Estimated by a model fitted to DFT

## ZrSiO4 [I41/amd], Te on O's site next to interstitial Si
estimated HSE06 results
binding energy (positive if they attract) (Te_O(+2) + Si_i(+4) → Te_O–Si_i(+6)): -1.5 eV

## zinc-blende Si0.5Ge0.5 [F-43m], O interstitial neighboring a Nb atom occupying a Si lattice site, atomically ordered alloy
surrogate HSE06 results
binding energy (positive if they attract) (Fermi level at the valence band's top): 0.43 eV

## CdTe [F-43m], Ta diffusing interstitially, zinc-blende, q = +2
estimated HSE06 results
migration barrier: 1.25 eV

## wurtzite AlN [P63mc], Mn atom occupying an Al lattice site neighboring a Mn atom occupying an Al lattice site
ML-predicted HSE06 results
binding energy (positive if they attract) (Mn_Al(0) + Mn_Al(+1) → Mn_Al–Mn_Al(+1)): 0.44 eV

## sinoite (Si2N2O), Sr atom occupying a Si lattice site neighboring a Li atom occupying a Si lattice site
ML-predicted HSE06 results
binding energy (positive if they attract) (Li_Si(-1) + Sr_Si(-1) → Li_Si–Sr_Si(-2)): 1.45 eV

## ZnS [F-43m], Mo migration by the interstitial mechanism, zinc-blende, charge +1
surrogate r2SCAN results
migration barrier: 0.94 eV

## MgO [Fm-3m], N interstitial neighboring a Be atom occupying a Mg lattice site
estimated HSE06 results
remark: shallow levels aren't counted
transition level below conduction band (+2/+1): 5.16 eV

## β-Ga2O3 [C2/m], Te atom occupying an O lattice site neighboring an Al atom occupying a Ga lattice site
ML-HSE06 results
remark: shallow levels aren't counted
transition level above valence band (+6/+4): 0.4 eV

## ferroelectric orthorhombic HfO2, Na interstitial neighboring a W atom occupying a Hf lattice site
ML-estimated HSE06 results
remark: shallow levels aren't counted
transition level above valence band (-2/-3): 5.12 eV

## bixbyite In2O3 [Ia-3], Ca on In's site next to interstitial Cu
ML-estimated HSE06 results
remark: shallow levels aren't counted
transition level above valence band (+2/+1): 0.63 eV

## wurtzite GaN [P63mc], Cl on N's site next to O on N's site
ML-estimated HSE06 results
binding energy (positive if they attract) (Fermi level at the conduction band's bottom): 0.27 eV

## Si-I, Se at a substitutional site neighboring Pd at a substitutional site
estimated HSE06 results
remark: shallow levels aren't counted
transition level above valence band (+1/0): 0.71 eV

## 4H-SiC, Sc atom occupying a C lattice site neighboring a Sc atom occupying a C lattice site
ML-predicted HSE06 results
remark: shallow levels aren't counted
transition level above valence band (+2/+1): 1.01 eV

## cubic Y2O3, Zr atom occupying an Y lattice site neighboring a P atom occupying an Y lattice site
estimated HSE06 results
remark: shallow levels aren't counted
transition level above valence band (+3/+1): 3.56 eV

## corundum (Al2O3), F atom occupying an O lattice site neighboring a Cd atom occupying an Al lattice site
ML-HSE06 results
binding energy (positive if they attract) (between neutral defects): 7.88 eV

## Cu2O [Pn-3m], Te diffusing interstitially, cuprite, q = 0
ML-estimated r2SCAN results
migration barrier: 0.43 eV